Calculated results with some random noise added

1. monoclinic HfO2, N at an O site paired with a missing O atom: approximate HSE06 (remark: the host may rearrange around N_O–v_O(+7); N_O–v_O(+7) may not be converged; N_O–v_O(+6) may not be converged) +7/+6 charge-state transition energy above the VBM 0.77 eV